Estimates from a network trained on simulations for real and hypothetical materials (not first-principles results).

[ML-DFT-r2SCAN] LaORhSi (space group P4/nmm): hydrostatic bulk modulus = 103 GPa
[ML-DFT-r2SCAN] MgMoSc (space group P6₃/mmc): hydrostatic bulk modulus = 87 GPa
[ML-DFT-r2SCAN] CaIrSn₂ (space group Cmcm): hydrostatic bulk modulus = 82 GPa
[ML-DFT-r2SCAN] Ga₂Mg₃Pd (space group P6₃/mmc): hydrostatic bulk modulus = 67 GPa
[ML-r2SCAN+rVV10] Sc₅Se₅Si (space group C2/m): hydrostatic bulk modulus = 72 GPa
[ML-DFT-r2SCAN] Ba₂O₆ScZr (space group P2₁/c): hydrostatic bulk modulus = 133 GPa
[ML-r2SCAN+rVV10] As₃Bi₆SV₂Y₁₂ (space group I4̄m2): hydrostatic bulk modulus = 71 GPa
[ML-DFT-r2SCAN] Mg2Sc3Mn3Ga5 (space group P4mm): hydrostatic bulk modulus = 71 GPa